A fitted model's guesses for known or invented materials (not first-principles results)

ML-r2SCAN meta-GGA run on Ag4S2F3 (C2/c), (001) surface finished: direction-averaged surface stress (tensile positive) = 0.06 N/m
ML-r2SCAN meta-GGA run on Pd4Sr3Zn4 (Immm), (100) facet finished: direction-averaged surface stress (tensile positive) = 0.63 N/m
ML-r2SCAN meta-GGA run on Al2LaSi2 (I4/mmm), (105) facet finished: direction-averaged surface stress (tensile positive) = 1.34 N/m
ML-r²SCAN+rVV10 run on K8NbPbAs5 (C2/c), (33-1) surface finished: direction-averaged surface stress (tensile positive) = 0.20 N/m